Properties predicted by machine learning for possibly hypothetical materials

ML-r2SCAN+rVV10 gives Rb$_{3}$BS$_{3}$ (P2$_{1}$/c, No. 14) a conduction-band effective mass of 3.0 m0. ML-r2SCAN+rVV10 predicts that Ta$_{3}$K$_{2}$Br$_{3}$Cl$_{6}$ (F$\bar{4}$3m, No. 216) has a conduction-band effective mass of 8.0 m0. ML-r2SCAN+U+rVV10 gives Cu$_{2}$CdBr$_{6}$ (P$\bar{3}$1m, No. 162) a conduction-band effective mass of 4.3 m0. ML-r2SCAN+rVV10 gives Be$_{3}$Cd$_{2}$Se$_{4}$S (P2$_{1}$, No. 4) a conduction-band effective mass of 0.241 m0. ML-r2SCAN meta-GGA predicts that Zn$_{2}$CuH$_{6}$ (C2/m, No. 12) has a conduction-band effective mass of 0.54 m0. ML-r2SCAN+rVV10 predicts that Bi$_{2}$Ba$_{4}$S$_{7}$ (R$\bar{3}$m, No. 166) has a conduction-band effective mass of 0.39 m0. ML-r2SCAN+rVV10 gives C$_{12}$H$_{8}$Br$_{2}$O (Ccc2, No. 37) a conduction-band effective mass of 4.7 m0. ML-r2SCAN meta-GGA gives GaNd$_{5}$Ge$_{2}$O$_{13}$ (P4$_{2}$/m, No. 84) a conduction-band effective mass of 0.52 m0. ML-r2SCAN+rVV10 predicts that In13GdSe21 (No. 146) has a conduction-band effective mass of 0.134 m0. ML-r2SCAN+U predicts that SnVO4 (P2/c) has a conduction-band effective mass of 3.4 m0. ML-r2SCAN+U gives NiCuGa$_{2}$O$_{4}$ (C2/m, No. 12) a conduction-band effective mass of 0.46 m0. ML-r2SCAN+rVV10 predicts that LuK$_{4}$Fr$_{2}$Br$_{8}$Cl (Imma, No. 74) has a conduction-band effective mass of 0.43 m0. ML-r2SCAN+rVV10 gives MgBaBr$_{4}$ (R$\bar{3}$m, No. 166) a conduction-band effective mass of 0.39 m0. ML-r2SCAN meta-GGA gives V$_{2}$KPS$_{8}$ (C2/m, No. 12) a conduction-band effective mass of 2.8 m0. ML-r2SCAN meta-GGA predicts that VCdBiO$_{5}$ (P2$_{1}$/c, No. 14) has a conduction-band effective mass of 3.4 m0. ML-r2SCAN+rVV10 gives B$_{6}$O$_{4}$Ag$_{2}$N$_{4}$ (P2$_{1}$/c, No. 14) a conduction-band effective mass of 0.77 m0. ML-r2SCAN meta-GGA predicts that SnInF$_{7}$ (P2$_{1}$/c, No. 14) has a conduction-band effective mass of 0.51 m0. ML-r2SCAN meta-GGA gives WKCsO$_{3}$ (P$\bar{3}$, No. 147) a conduction-band effective mass of 2.32 m0. ML-r2SCAN+U gives Os$_{8}$GaAl$_{7}$O$_{32}$ (P2$_{1}$/c, No. 14) a conduction-band effective mass of 3.6 m0. ML-r2SCAN+rVV10 predicts that Cs2AgLuCl6 (P21/m) has a conduction-band effective mass of 0.57 m0. ML-r2SCAN+rVV10 predicts that TcCl$_{2}$F$_{2}$ (Immm, No. 71) has a conduction-band effective mass of 4.8 m0. ML-r2SCAN meta-GGA predicts that TaAmSr$_{2}$O$_{6}$ (P2$_{1}$/c, No. 14) has a conduction-band effective mass of 6.1 m0. ML-r2SCAN+rVV10 predicts that As$_{2}$O$_{7}$ (P$\bar{1}$, No. 2) has a conduction-band effective mass of 1.48 m0. ML-r2SCAN+rVV10 gives SnHgTl$_{2}$Se$_{4}$ (I$\bar{4}$2m, No. 121) a conduction-band effective mass of 0.40 m0.